Output of a DFT surrogate for possibly hypothetical materials (not calculations):

[ML-r2SCAN+rVV10] orthorhombic SnS (100)/rhombohedral CaPtF6 (11-20) stack (remark: this method failed a lab check): work of separation = 0.50 J/m2
[ML-r2SCAN+rVV10] Fm-3m Al(110) on Fm-3m ScN(100) (remark: this method failed a lab check): work of separation = 1.40 J/m2
[ML-r2SCAN+rVV10] orthorhombic Ni2Si (100)/orthorhombic Cu3Al (100) stack (remark: this method failed a lab check): work of separation = 3.48 J/m2
[ML-r2SCAN+rVV10] cubic Co (100)/orthorhombic BiTi8O7 (010) stack (remark: this method failed a lab check): work of separation = 2.77 J/m2
[ML-r2SCAN+rVV10] orthorhombic ZnCl2 (010)/tetragonal Ga2AsP (001) [zincblende (100)] stack (remark: this method failed a lab check): work of separation = 0.81 J/m2
[ML-r2SCAN+rVV10] rhombohedral Ba3As2O8 (0001)/cubic LiAlGe (110) stack (remark: this method failed a lab check): work of separation = 0.47 J/m2
[ML-r2SCAN+rVV10] rhombohedral NdAlO3 (01-12)/cubic GaAs (111)B stack (remark: this method failed a lab check): work of separation = 1.55 J/m2
[ML-r2SCAN+rVV10] P63/mmc Co(10-10) on F-43m CdSe(110) (remark: this method failed a lab check): work of separation = 1.60 J/m2
[ML-r2SCAN+rVV10] tetragonal CuInSe2 (101)/monoclinic Bi2O3 (010) stack (remark: this method failed a lab check): work of separation = 0.52 J/m2
[ML-r2SCAN+rVV10] rhombohedral Ti2O3 (01-12)/cubic RbBr (100) stack, coincidence cell 2 (remark: this method failed a lab check): work of separation = 0.44 J/m2
[ML-r2SCAN+rVV10] cubic Cu3NbSe4 (110)/orthorhombic FeAs2 (010) stack (remark: this method failed a lab check): work of separation = 0.76 J/m2
[ML-r2SCAN+rVV10] orthorhombic Cr3C (010)/hexagonal RhTe (10-11) stack, coincidence cell 4 (remark: this method failed a lab check): work of separation = 3.71 J/m2